These calculated values have been blurred a little, so none is exact.

The predicted migration barrier (in all three dimensions) for $\mathrm{Sn_{i}}$ migration in zincblende indium phosphide (q=0), using approximate hybrid DFT (HSE06), is 0.60 eV.
Approximate DFT (r2SCAN) predicts the segregation energy (from the interior of Al0.25Ga0.75As) for Se replacing As at the interface between Al$_{0.25}$Ga$_{0.75}$As and the GaAs(001) substrate (1.56×10¹⁴ atoms/cm²) to be about -0.01 eV.
For Rh alloyed with Sn (T = 400 K), approximate DFT (r2SCAN) gives the free energy of segregation to grain boundaries as about -0.5 eV.
In this work, the unrelaxed work of separation for a crystalline HfMoC$_2$ gate on a-ZrO$_2$ (remark: a learned potential made the glass) at the approximate DFT (r2SCAN) level is 2.51 J/m².
At the approximate hybrid DFT (HSE06) level, the migration barrier (in all three dimensions) for $\mathrm{Br_{i}}$ migration in 3C-silicon carbide (q=-1) (remark: The final single points moved r2SCAN's barrier by -0.14 eV, so it depends on the k-points, or on which electronic state a run finds) is about 0.91 eV.
What does approximate r²SCAN+rVV10 with HSE06 band edges give for the electron barrier from the lower sheet into the upper of PtSeTe on In2Se3-oct (remark: unreliable, as it has next to no gap)? about 1.20 eV.
For Al in place of Ga or In at the interface of In0.5Ga0.5P on GaAs(001) (1.56×10¹⁴ per cm²), we find the approximate hybrid DFT (HSE06) segregation energy (from the interior of In0.5Ga0.5P) to be 0.0 eV.
Applied to a defect pair of substitutional Ga on the Si site and a native C interstitial in 4H-silicon carbide (P6$_3$mc), approximate hybrid DFT (HSE06) gives the binding energy (positive if they attract) (between neutral defects) as 2.30 eV.
Evaluating the electron barrier from the lower sheet into the upper for a bilayer with Mo$_x$W$_{1-x}$Se$_2$ (x = 0.75) on top of MoTeSe with approximate r²SCAN+rVV10 with HSE06 band edges gives about 0.33 eV.
For reference, the approximate DFT (r2SCAN) unrelaxed work of separation for a Co gate on a-HfO$_2$ (remark: a learned potential made the glass) is 1.9 J/m².
Method: approximate hybrid DFT (HSE06); property: transition level below conduction band (+3/+1); structure: Sc on Ga's site next to interstitial Ga in wurtzite GaN (P63mc) (remark: Sc_Ga–Ga_i(+3) has rearranged away from the named sites; Sc_Ga–Ga_i(+1) has rearranged away from the named sites); value: about 1.12 eV.
Approximate r²SCAN+rVV10 with HSE06 band edges predicts the conduction offset (film less substrate) for the YCrO$_3$(001) (Pnma)/SrTiO$_3$(110) (Pm$\bar{3}$m) heterojunction to be about 2.02 eV.
Going by approximate hybrid DFT (HSE06), the binding energy (positive if they attract) (Mg_Zr(0) + v_O(+2) → Mg_Zr–v_O(+2)) for a defect pair of substitutional Mg on the Zr site and a missing O atom in monoclinic zirconium dioxide (remark: the host may rearrange around Mg_Zr–v_O(+2)) should be 1.00 eV.
Here the electron barrier from the first layer into the second for the junction between In$_{0.25}$Al$_{0.125}$Ga$_{0.625}$N and Al$_x$Ga$_{1-x}$N (x = 0.6875), coherently strained to (0001)-oriented GaN is given by approximate HSE06 + SOC as about 1.36 eV.
